Estimated by a model fitted to DFT

Compound; Symmetry; System; Method; Remark; Result
monoclinic hafnium oxide; -; complex formed by an interstitial N atom and a B substitutional on Hf; estimated HSE06; shallow levels aren't counted; transition level above valence band (+2/+1) 1.67 eV
4H-silicon carbide; P63mc, No. 186; complex formed by an interstitial Na atom and an As substitutional on Si; estimated HSE06; shallow levels aren't counted; transition level above valence band (+2/0) 2.74 eV
α-quartz SiO2; P3221; Ga on Si's site next to Na on Si's site; ML-predicted HSE06; shallow levels aren't counted; transition level above valence band (+1/0) 1.45 eV
monoclinic ZrO2; P21/c; interstitial K next to interstitial K; surrogate HSE06; shallow levels aren't counted; transition level above valence band (+2/0) 4.84 eV
beta-Ga2O3; C2/m; interstitial Cu next to interstitial O; ML-estimated HSE06; shallow levels aren't counted; transition level above valence band (+2/+1) 1.83 eV